Q: What does ML-r2SCAN+rVV10 give for the (102) surface of LaV3Te4S5O [Amm2]?
A: The surface energy is 0.41 J/m^2.

Q: What does ML-r2SCAN+U give for a (121)-oriented surface of CaYSiO3N [Pnma]?
A: The surface energy is 1.33 J/m^2.

Task: estimate the ML-r2SCAN meta-GGA result for a (011)-oriented surface of Y8Ta7NbO32 [P1].
Answer: surface energy 1.17 J/m^2

Q: What does ML-r2SCAN meta-GGA give for a (113)-oriented surface of CoIr6Al [P4/mmm]?
A: The surface energy is 2.44 J/m^2.

Task: estimate the ML-r2SCAN meta-GGA result for a (210)-oriented surface of NbIrSb [Pnma].
Answer: surface energy 1.05 J/m^2

Task: estimate the ML-r2SCAN meta-GGA result for a (211)-oriented surface of Cu2MnGa [Fm-3m].
Answer: surface energy 1.57 J/m^2

Q: What does ML-r2SCAN meta-GGA give for a (11-26)-oriented surface of SrIrZn [R-3]?
A: The surface energy is 0.93 J/m^2.

Q: What does ML-r2SCAN meta-GGA give for a (10-1)-oriented surface of mercury(II) metavanadate (HgV2O6) [P-1]?
A: The surface energy is 0.40 J/m^2.

Task: estimate the ML-r2SCAN meta-GGA result for a (010)-oriented surface of Cu3SCl2 [Imm2].
Answer: surface energy 0.17 J/m^2

Task: estimate the ML-r2SCAN meta-GGA result for a (101)-oriented surface of TiO(TeO3) [Pnma].
Answer: surface energy 0.54 J/m^2

Q: What does ML-r2SCAN meta-GGA give for the (110) surface of SrGaZn2 [Pmc21]?
A: The surface energy is 0.80 J/m^2.

Q: What does ML-r2SCAN meta-GGA give for the (21-30) surface of BeInC2 [P63/m]?
A: The surface energy is 0.62 J/m^2.